ML estimates for possibly hypothetical materials (not calculations).

We ran ML-r²SCAN on O5Zn3Zr (P6_3/mmc, #194) and found that its electron band mass is 0.35 m_e.

When Ba3Cu3(AsO4)4 (P21/c) is calculated with ML-r²SCAN, the electron band mass is 19.9 m_e.

When La6As3P2Se (C2/m) is calculated with ML-r2SCAN+rVV10, the compression modulus is 75 GPa.

We ran ML-r²SCAN on an Al3MgY5(10-10) slab (P6_3/mcm, #193) and found that its specific surface energy is 1.18 J/m².

When the interface of BaZrO3 with Ba0.5Sr0.5Zr0.75Hf0.25O3, coherently strained to (001)-oriented SrTiO3 is calculated with an ML model of a dielectric-dependent hybrid + spin-orbit coupling (remark: this method failed a lab check), the conduction band discontinuity ΔEc (positive if higher in the second layer) is 0.31 eV.

We ran ML-r2SCAN+rVV10 with HSE06 band edges on diamond-structured C(001) with an Ir(111) overlayer and found that its n-type Schottky barrier height is 4.54 eV.

We ran ML-HSE06 + spin-orbit coupling on the interface of InSb with Al0.1875In0.8125Sb, coherently strained to (001)-oriented CdTe (remark: this method failed a lab check) and found that its valence band discontinuity ΔEv (positive if higher in the first layer) is 0.12 eV.

When La4ScY15 (P4/mmm, #123) is calculated with ML-r²SCAN, the ΔEf is 0.05 eV/atom.

We ran ML-r2SCAN+rVV10 on monoclinic As2Te3(001) with a cubic NdSe(100) overlayer (remark: this method failed a lab check) and found that its separation work is 1.26 J/m².

We ran ML-r2SCAN+rVV10 with HSE06 band edges on YTaO4(−111) with a V(110) overlayer and found that its n-type Schottky barrier height is 1.37 eV.

When a-HfO2–SrO (69 mol% HfO2, 31 mol% SrO) is calculated with ML-r²SCAN (remark: a learned potential made the glass), the zero-frequency dielectric constant is 16.3.

We ran an ML model of the study of a defect (r2SCAN+rVV10, against HSE06's band edges) on the hydrogen interstitial (H_i) in As3Se3TeW2 (P312, #149) (remark: further charges may be stable) and found that its mid-gap defect formation energy in the most favourable chemical-potential limit is 1.46 eV.

When a film of rhombohedral Sb2TeSe2(0001) on cubic InP(111)A, lattice match 3 is calculated with ML-r2SCAN+rVV10 with HSE06 band edges, the valence band discontinuity ΔEv (positive if higher in the film) is -0.39 eV.

We ran ML-r2SCAN+rVV10 on defect chalcopyrite ZnAl2Se4(001) with a tetragonal TiAlN2(001) [rock salt (100)] overlayer (remark: this method failed a lab check) and found that its separation work is 1.25 J/m².

When two-layer CuAlP2Se6 is calculated with ML-r2SCAN+rVV10 (remark: this method failed a lab check), the interfacial work of separation is 0.270 J/m².

When a neutral vacancy on the silicon sublattice (V_Si) in MgSiO3 (magnesium metasilicate) (R-3, #148) (Si-rich) is calculated with ML-r²SCAN, the formation energy is 14.60 eV.